Surrogate-model predictions for possibly hypothetical materials (not calculations).

Ba2CeAg5S6 [#12] by ML-r²SCAN, quasi-harmonic to first order → direction-averaged linear expansion coefficient αL(300 K) computed with the r2SCAN functional 17 ×10⁻⁶ K⁻¹
BaLaTe2Au6S2 [#194] by ML-r²SCAN → intrinsic resistivity at 300 K 86 μΩ·cm